Ir7Mg12NiV8 in #15; ML-r2SCAN meta-GGA; ⟨ε_2^inter⟩ (800–2500 nm): 40.7
AlLu4P2RbS12 in #2; ML-r2SCAN meta-GGA; estimated minimum direct band gap with spin-orbit coupling: 2.61 eV
F5MnV in #71; ML-r²SCAN+U; energy offset ΔE to the next same-spin valence band: 0.133 eV
CaFe4Ti in #216; ML-r2SCAN meta-GGA; solar absorptance of an opaque sample: 39.3 %
Br6NaRb2Ru in #6; ML-r²SCAN+rVV10; F_vib(1000 K): -528 meV/atom
Au3HfPd5Zn3 in #156; ML-r2SCAN meta-GGA; single-crystal elastic constant C11: 220 GPa
CaF6LiSc in #163; ML-r2SCAN meta-GGA; mass density: 3.00 g/cm^3
I41md NbAs(001) on Fm-3m ZrC(100); ML-r²SCAN+rVV10; shortest nearest-neighbor distance across the interface: 2.16 Å
Ag2AuGe2 in P4/mbm; ML-r2SCAN meta-GGA; single-crystal elastic constant C33: 116 GPa
W(110)–SrO-terminated SrTiO3(001) interface; ML-r²SCAN+rVV10; vertical distance across the interface: 2.35 Å
H10N4O8S2Zr in #2; ML-r²SCAN+U+rVV10; estimated dE_g^dir/d ln V: -0.39 eV
Rh2SnSr2 in #15; ML-r2SCAN meta-GGA; reflectivity at 650 nm: 52.7 %
Br2CaMnS4Sc2 in #215; ML-r²SCAN+rVV10; estimated min. direct gap: 2.27 eV
NiGeF6 in P-31c; ML-r²SCAN+U shifted to the HSE06 gap; 589 nm absorption coefficient due to k-conserving transitions: 0.0 per μm
AlF6RaRb in #149; ML-r2SCAN meta-GGA; r2SCAN-calculated gap in the absence of spin-orbit effects: 7.15 eV
orthorhombic InI(111)/anticotunnite Cs2S(100) interface; ML-r²SCAN+rVV10; interface dipole potential: 2.30 eV
Mn7V in #123; ML-r²SCAN+rVV10; J_s: 0.277 T
Au3Ca2Sn in #166; ML-r2SCAN meta-GGA; mean atomic volume: 22.2 Å^3/atom
Ag2In2PdSn4Sr3 in #38; ML-r2SCAN meta-GGA; dip reflectivity R_dip: 49.6 %
Cl6PaRb in #166; ML-r²SCAN+rVV10; effective mass of holes in the a–b plane: 2.51 m₀
IrPd2Sr in #160; ML-r2SCAN meta-GGA; absorptive part of the interband relative permittivity at 1.5 eV: 22.5
Lu2Mo2O7 in I41/a; ML-r²SCAN+U; effective mass of holes in the a–b plane: 1.85 m₀
Ga2SeO6 in P321, at 300 K; ML-r2SCAN meta-GGA; percentage contribution of tunneling to thermal conductivity: 5.8
(-131) As4Mn3Pr2S12 surface in #2; ML-r2SCAN meta-GGA; direction-averaged surface stress (tensile positive): 0.42 N/m